Machine-learning estimates, not calculations

ML-predicted HSE06 gives interstitial Cr diffusion in ordered zinc blende InGaAs2 (q=+2) a migration barrier of 0.63 eV.
ML-HSE06 predicts that Va_La–Mo_La in rhombohedral lanthanum aluminum oxide in R-3c has a pair binding energy for (Mo_La–Va_La)[+3] from Mo_La[+3] + Va_La[0] (positive = bound) of 0.46 eV.
ML-estimated HSE06 gives interstitial Ta diffusion in tetragonal stannous oxide (q=+4) a migration barrier of 1.33 eV.
surrogate HSE06 gives Mg_Y–Al_Y in cubic yttrium(III) oxide in Ia-3 a pair binding energy for (Al_Y–Mg_Y)[-2] from Al_Y[-1] + Mg_Y[-1] (positive = bound) of -0.03 eV.
ML-predicted HSE06 predicts that Ni_i–Y_Hf in hafnon (hafnium orthosilicate) (remark: shallow levels aren't counted) has a double donor level (+2/+1) above Ev of 1.27 eV.
ML-predicted r2SCAN predicts that Zr migration by the vacancy mechanism in TiC in Fm-3m (rock-salt, on C's site, paired with a vacancy of C) has a migration barrier of 4.84 eV.
surrogate HSE06 gives C_i–Be_Hf in ferroelectric orthorhombic hafnium dioxide a pair binding energy for (Be_Hf–C_i)[+2] from Be_Hf[-2] + C_i[+4] (positive = bound) of 4.07 eV.
estimated r2SCAN predicts that Ta migration by the vacancy mechanism in Ga2O3 in C2/m (β-phase, on Ga's site, paired with a vacancy of Ga, charge -1) has a migration barrier of 2.7 eV.
ML-r2SCAN predicts that interstitial Ni diffusion in gallium(III) phosphide (q=+1) has a migration barrier of 0.38 eV.
estimated r2SCAN gives Va_N-mediated Ru_N diffusion in WC-type tantalum mononitride a migration barrier of 4.98 eV.
ML-predicted HSE06 predicts that a pair made of a Ca substitutional on Sn and a Re substitutional on Sn in cassiterite (SnO2) has a pair binding energy for Fermi energy at the valence band edge (positive = bound) of 0.67 eV.
surrogate HSE06 gives N_i–Zr_Sc in cubic scandium(III) oxide a pair binding energy for Fermi energy at mid-gap (positive = bound) of 0.64 eV.
ML-estimated HSE06 predicts that Ti_Ga–Re_Ga in gallium(III) arsenide has a pair binding energy for (Re_Ga–Ti_Ga)[-1] from Re_Ga[-1] + Ti_Ga[0] (positive = bound) of 0.24 eV.
ML-HSE06 predicts that Zn_Ti–Be_Ti in antiferrodistortive strontium titanium oxide has a pair binding energy for neutral pair from neutral constituents (positive = bound) of 0.81 eV.
estimated HSE06 predicts that As on B's site next to O on As's site in cubic BAs in F-43m has a pair binding energy for (As_B–O_As)[0] from As_B[0] + O_As[0] (positive = bound) of 2.4 eV.
estimated HSE06 gives Sc_Al–Mg_Al in aluminium nitride (remark: shallow levels aren't counted) an acceptor level (0/-1) below Ec of 4.88 eV.
ML-HSE06 predicts that O on C's site next to Ti on C's site in 3C-SiC in F-43m (remark: shallow levels aren't counted) has a double donor level (+2/+1) above Ev of 1.68 eV.
ML-HSE06 predicts that Va_Te–Hf_Zn in zinc telluride has a pair binding energy for neutral pair from neutral constituents (positive = bound) of 0.67 eV.
ML-predicted r2SCAN gives vacancy-mediated vanadium diffusion on the Cu sublattice in copper a migration barrier of 0.78 eV.
ML-predicted HSE06 gives Se_O–S_O in quartz (silicon dioxide) in P3_221 a pair binding energy for (S_O–Se_O)[+1] from S_O[0] + Se_O[+1] (positive = bound) of 0.73 eV.
surrogate HSE06 gives Va_N–Se_N in gallium(III) nitride a pair binding energy for (Se_N–Va_N)[+1] from Se_N[+1] + Va_N[0] (positive = bound) of 0.58 eV.
ML-HSE06 gives In on Zr's site next to Mo on Zr's site in monoclinic ZrO2 in P21/c (remark: shallow levels aren't counted) an acceptor level (0/-1) below Ec of 1.73 eV.
ML-estimated HSE06 predicts that Hf on Zn's site next to Si on Zn's site in InGaZnO4 in P2/m (an ordered alloy) (remark: shallow levels aren't counted) has a transition level (+4/+2) above Ev of 2.88 eV.
ML-HSE06 predicts that Na_i–Cu_i in gallium(III) antimonide has a pair binding energy for (Cu_i–Na_i)[0] from Cu_i[+1] + Na_i[+1] + 2 e⁻ (positive = bound) of 0.07 eV.